At the ML-r2SCAN+rVV10 level, amorphous HfO₂-Y₂O₃-Al₂O₃-Ta₂O₅ (molar ratio 74.2:15.1:6.3:4.4) (remark: a learned potential made the glass) shows a density (d) of 7.95 g/cc. According to ML-r2SCAN+rVV10, amorphous Zr44Ga40Hf16 oxide (remark: a learned potential made the glass) has a density (d) of 6.07 g/cc.